Surrogate-model predictions

| crystal | theory | remark | work of separation [J/m²] |
|---|---|---|---|
| Al (111) on Rb₂P₃ (111) | estimated r2SCAN+rVV10 | this method failed a lab check: work of separation | 0.6 |
| NbP (001) on NbAs₂ (201̄) | estimated r2SCAN+rVV10 | - | 3.6 |
| Zr₅Ge₃ (101̄0) on ZrW₂ (100) | estimated r2SCAN+rVV10 | - | 4.6 |
| NdRhO₃ (100) on Si (110) | estimated r2SCAN+rVV10 | - | 3.3 |
| CoGa (110) on HfB₂ (0001) | estimated r2SCAN+rVV10 | - | 4.6 |
| P63/mmc C(0001) on Immm Ti3B4(001) | estimated r2SCAN+rVV10 | - | 1.8 |
| InVO₄ (010) on MgBr₂ (0001) | estimated r2SCAN+rVV10 | - | 0.2 |
| R-3m LiPb(11-20) on P21/c La2SiO5(100) | estimated r2SCAN+rVV10 | this method failed a lab check: work of separation | 0.9 |
| NbGa₃ (101) on hexagonal MoTe₂ (0001) | estimated r2SCAN+rVV10 | this method failed a lab check: work of separation | 0.6 |
| Pm-3m MgPd(111) on P-31m Ta2N(0001) | estimated r2SCAN+rVV10 | - | 3.6 |
| Pt(001) on HfSi2(101) (C49 structure) | estimated r2SCAN+rVV10 | this method has passed no lab check, and failed one on pairs that react | 4.9 |
| I4/mcm CuAl2(101) on P-6m2 MoP(0001) | estimated r2SCAN+rVV10 | - | 4.1 |